Approximate values: calculated results with some random noise added.

As for P on Si's site next to a vacancy of Si in HfSiO4 (I41/amd) (remark: P_Si–v_Si(-3) may not be converged; P_Si–v_Si can rearrange into a lower defect), the (0/3-) CTL above the VBM with approximate DFT (r2SCAN) comes out at 2.03 eV.
For WSSe on PtSeTe (remark: this method failed a lab check: barrier for holes), the approximate r2SCAN+rVV10 with HSE06 band edges valence-band edge of PtSeTe above that of WSSe is about 0.3 eV.
In the case of the nitrogen–oxygen complex (N_O–O_N) in sinoite (Si2N2O), the (+/0) CTL above the VBM from approximate PBE0 is about 1.47 eV.
For the NbP (001)/MgMoO4 (110) interface (remark: this method failed a lab check: work of separation), the approximate r2SCAN+rVV10 work per unit area to separate the interface into two free surfaces is 1.53 J m-2.
The entry for the boron–silicon complex (B_Ge–Si_Ge) in Ge-I records the approximate hybrid DFT (HSE06) binding energy of the complex for neutral pair from neutral constituents (energy cost of separating the pair) as 0.09 eV.
In the approximate DFT (r2SCAN) description of v_Ag-mediated Pt_Ag diffusion in fcc Ag, the activation energy for diffusion (E_a) is 1.75 eV.
If you need the valence-band edge of MoSe2 above that of Mg(OH)2 for 1L-Mg(OH)2/1L-MoSe2 (remark: this method failed a lab check: barrier for holes), approximate r2SCAN+rVV10 with HSE06 band edges gives about -0.18 eV.
For the energy change on moving the impurity from bulk silicon to the interface of the Si0.5Ge0.5/Si(111) interface containing Br interstitials (incorporated dose: 0.65x10^14 at/cm2) (remark: another sort of site lies lower; the alloy is an ordered stand-in), approximate DFT (r2SCAN) yields -0.34 eV.
For the valence-band edge of KNb0.75Sb0.25O3 above that of Ba0.5Pb0.5SnO3 of KNb0.75Sb0.25O3/Ba0.5Pb0.5SnO3 on KNb0.75Sb0.25O3(001), approximate dielectric-dependent hybrid + spin-orbit coupling yields -0.4 eV.
For the carbon–hydrogen complex (C_As–H_i) in zincblende AlAs (F-43m), the binding energy of the complex for neutral pair from neutral constituents (energy cost of separating the pair) expected from approximate hybrid DFT (HSE06) is about 2.4 eV.
The table lists the approximate hybrid DFT (HSE06) binding energy of the complex for neutral pair from neutral constituents (energy cost of separating the pair) for the lutetium–niobium complex (Lu_Hf–Nb_Hf) in monoclinic HfO2 (P2_1/c) as about 3.28 eV.
This section concerns wide sample 1 of the contact of amorphous Ti0.50Si0.50 on silicon with Si replaced by Se at plane 5, site 8 (4 Si neighbours), whose ΔΦ_Bn in approximate HSE06 (VASP, unrelaxed) is -0.4 eV.
For a solid solution of titanium in molybdenum at a temperature of 550 K, the ΔG_seg (bulk → GB) at the approximate DFT (r2SCAN) level of theory is 0.0 eV.
For the zinc–fluorine complex (Zn_Si–F_i) in diamond cubic Si, we find the approximate hybrid DFT (HSE06) (+/0) CTL below the CBM to be about 1.37 eV.
Approximate DFT (r2SCAN) predicts the (2-/3-) CTL above the VBM for the cadmium–vacancy complex (Cd_Ga–v_Ga) in hexagonal GaN (remark: Cd_Ga–v_Ga can rearrange into a lower defect) to be about 1.69 eV.
